monoclinic TmNiGe2 (P21/m); ML-r2SCAN; C12: 77 GPa
cubic SrZn3 (Pm-3m); ML-r2SCAN+rVV10; C12: 30 GPa
Zn2AuO4 (P4122); ML-r2SCAN; C12: 110 GPa
hexagonal Au3RuIn (P63/mmc); ML-r2SCAN; C12: 134 GPa
Ca2MnPt4Ni3 (P-4m2); ML-r2SCAN; C12: 98 GPa
tetragonal MnGa2Se6 (P42/mnm); ML-r2SCAN+U; C12: 30 GPa
monoclinic Nb2O5 (Cm); ML-r2SCAN; C12: 115 GPa
tetragonal Y2LuAgO (P4/mmm); ML-r2SCAN; C12: 54 GPa
tetragonal Ta2Nb5Ti (I4/mmm); ML-r2SCAN; C12: 141 GPa
hexagonal Ti3TcH4 (P6/mmm); ML-r2SCAN; C12: 126 GPa
Hg6Cu2Ga (P1); ML-r2SCAN; C12: 48 GPa
monoclinic Ag2SnSb2O6 (C2/m); ML-r2SCAN; C12: 45 GPa
triclinic Li3Cr2O8 (P-1); ML-r2SCAN+U; C12: 25 GPa
Fe16Cu6Ge5 (Pmmn); ML-r2SCAN; C12: 123 GPa
monoclinic RbNdP4O12 (P21); ML-r2SCAN; C12: 24 GPa
tetragonal La2CuIn (P4/mmm); ML-r2SCAN; C12: 39 GPa
trigonal Sc12P7N (P-3m1); ML-r2SCAN+rVV10; C12: 60 GPa
L12 Ni3Au; ML-r2SCAN; C12: 166 GPa
Ti4In2Ir3Rh3 (P-3m1); ML-r2SCAN; C12: 166 GPa
Ca2MgPd2In3 (Cm); ML-r2SCAN; C12: 44 GPa
orthorhombic Y2CoNiMg (Imm2); ML-r2SCAN; C12: 52 GPa
orthorhombic Ca2GaAg2Au (Ima2); ML-r2SCAN; C12: 44 GPa
tetragonal GaPdAuGe2 (P4/nmm); ML-r2SCAN; C12: 91 GPa
cubic In2La6ScRu (Fm-3m); ML-r2SCAN; C12: 30 GPa
triclinic Cr12O13 (P1); ML-r2SCAN+U; C12: 87 GPa
monoclinic Tl2Fe2AgOF15 (Cm); ML-r2SCAN+rVV10; C12: 19 GPa
tetragonal TlF4 (I41/amd); ML-r2SCAN; C12: 30 GPa
La2Al3Ba (Pmm2); ML-r2SCAN; C12: 25 GPa
monoclinic KCuGaF6 (P21/c); ML-r2SCAN+U; C12: 34 GPa
tetragonal Ta5Pd4Ir (P4/mmm); ML-r2SCAN; C12: 104 GPa
monoclinic AlTi2Ni2Pd2As4 (Pm); ML-r2SCAN; C12: 102 GPa
hexagonal Y3PtMg3Si2 (P-62m); ML-r2SCAN; C12: 38 GPa